Estimates, from a fitted model

Columns: ML-estimated hardness [GPa]; ML-estimated Debye temperature [kelvins]; ML-estimated heat of formation [eV/atom]
Mn2PdO6 | 11.6, 536, -1.36
TiHS2 | 3.65, 363, -1.10
SmFe2C2 | 8.4, 454, -0.30
SrHoCuS3 | 2.88, 287, -1.92
Sc2Pt3Ge | 7.0, 286, -1.06
CaAl1.97In0.03 | 4.95, 444, -0.34
MnNiPdRh | 2.47, 345, -0.23
Ti0.7Zr0.3B2 | 25.4, 1080, -1.08
Ti0.19Ta0.81C | 27.5, 635, -0.81
SrSmCuSe3 | 2.21, 226, -1.75
Cr1.94Mo0.06AlB2 | 10.3, 793, -0.41
NbOCo | 11.2, 449, -1.37
Yb0.4Y0.6H1.9 | 4.11, 398, -0.74
La0.4Gd2.6TaO7 | 8.0, 409, -3.66
Li0.96Na0.04 | 0.102, 304, 0.00
Ce2AlC | 4.69, 265, -0.48
SrLaCuS3 | 2.65, 281, -1.95
BS3 | 2.08, 253, -0.40
Li2ErB2 | 4.34, 385, -0.34
NaSm2CuS4 | 2.73, 278, -1.82
Mg2.99Y0.01Sb1.87Bi0.13 | 0.62, 218, -0.48
FeNiIr | 2.58, 358, -0.09
cubic Ti0.53Al0.47N (Fm-3m) | 26.6, 935, -1.65
P0.64As7.36S8.1 | 0.68, 176, -0.18